{"compound": "ordered HgTe₀.₂₅Se₀.₇₅", "space_group": "Pmm2, No. 25", "system": "native selenium interstitial (Seᵢ), optimal growth conditions for forming the defect", "method": "ML-r²SCAN+rVV10 with HSE06 band edges", "remark": "further charges may be stable", "formation energy with the Fermi level at midgap [eV]": 1.06}
{"compound": "Ba2BiInO6", "space_group": "P-3", "system": "K on Ba's site, in the growth that favours it most", "method": "ML-r²SCAN with HSE06 band edges", "remark": "further charges may be stable", "formation energy with the Fermi level at midgap [eV]": 1.56}
{"compound": "monoclinic Ca₃SiO₅", "space_group": "Cm, No. 8", "system": "calcium-on-silicon antisite defect (Ca(Si)), optimal growth conditions for forming the defect", "method": "ML-r²SCAN+rVV10 with HSE06 band edges", "remark": "further charges may be stable", "formation energy with the Fermi level at midgap [eV]": 2.13}
{"compound": "Li₄MnPdO₆", "space_group": "Cmc2₁, No. 36", "system": "palladium vacancy (V(Pd)), optimal growth conditions for forming the defect", "method": "ML-r²SCAN with HSE06 band edges", "remark": "further charges may be stable", "formation energy with the Fermi level at midgap [eV]": 4.58}
{"compound": "BaSc₂Si₃O₁₀", "space_group": "P2₁/m, No. 11", "system": "sodium substituting for barium (Na(Ba)), optimal growth conditions for forming the defect", "method": "ML-r²SCAN with HSE06 band edges", "remark": "further charges may be stable", "formation energy with the Fermi level at midgap [eV]": -0.36}
{"compound": "MoFe2P12", "space_group": "Pbcn", "system": "N on P's site, in the growth that favours it most", "method": "ML-r²SCAN with HSE06 band edges", "remark": "further charges may be stable", "formation energy with the Fermi level at midgap [eV]": 2.45}
{"compound": "TlTaS₃", "space_group": "Pnma, No. 62", "system": "nitrogen substituting for sulfur (N(S)), optimal growth conditions for forming the defect", "method": "ML-r²SCAN with HSE06 band edges", "remark": "further charges may be stable", "formation energy with the Fermi level at midgap [eV]": 1.64}
{"compound": "MoSe₂", "space_group": "P6̄m2, No. 187", "system": "niobium substituting for molybdenum (Nb(Mo)), optimal growth conditions for forming the defect", "method": "ML-r²SCAN+rVV10 with HSE06 band edges", "remark": "further charges may be stable", "formation energy with the Fermi level at midgap [eV]": -0.35}
{"compound": "Ba3SiO5", "space_group": "I4/mcm", "system": "interstitial H, in the growth that favours it most", "method": "ML-r²SCAN with HSE06 band edges", "remark": "further charges may be stable", "formation energy with the Fermi level at midgap [eV]": 1.07}
{"compound": "Ag₂RbSbTeS₃", "space_group": "Cm, No. 8", "system": "molybdenum in an interstitial position (Moᵢ)", "method": "an ML model of the study of a defect (r²SCAN+rVV10, against HSE06's band edges)", "remark": "further charges may be stable", "defect formation energy (DFE) with EF at the center of the band gap, under defect-favoring growth conditions [eV]": 3.77}
{"compound": "MgY₂S₄", "space_group": "Pnma, No. 62", "system": "native magnesium interstitial (Mgᵢ), optimal growth conditions for forming the defect", "method": "ML-r²SCAN with HSE06 band edges", "remark": "further charges may be stable", "formation energy with the Fermi level at midgap [eV]": -0.43}
{"compound": "La2(SeO3)3", "space_group": "Pnma", "system": "Mg on La's site, in the growth that favours it most", "method": "ML-r²SCAN with HSE06 band edges", "remark": "further charges may be stable", "formation energy with the Fermi level at midgap [eV]": 0.99}
{"compound": "BiCuTe2O8", "space_group": "P-1", "system": "Bi on Te's site, in the growth that favours it most", "method": "ML-r²SCAN with HSE06 band edges", "remark": "further charges may be stable", "formation energy with the Fermi level at midgap [eV]": 0.87}
{"compound": "Al4As6O21", "space_group": "P-62c", "system": "C on O's site, in the growth that favours it most", "method": "ML-r²SCAN with HSE06 band edges", "remark": "further charges may be stable", "formation energy with the Fermi level at midgap [eV]": 6.20}
{"compound": "BiAsTeSeS", "space_group": "R3m, No. 160", "system": "hydrogen in an interstitial position (Hᵢ)", "method": "an ML model of the study of a defect (r²SCAN+rVV10, against HSE06's band edges)", "remark": "further charges may be stable", "defect formation energy (DFE) with EF at the center of the band gap, under defect-favoring growth conditions [eV]": 1.06}
{"compound": "NaBa₂MnN₄", "space_group": "P2₁/m, No. 11", "system": "nitrogen vacancy (V(N)), optimal growth conditions for forming the defect", "method": "ML-r²SCAN with HSE06 band edges", "remark": "further charges may be stable", "formation energy with the Fermi level at midgap [eV]": -0.10}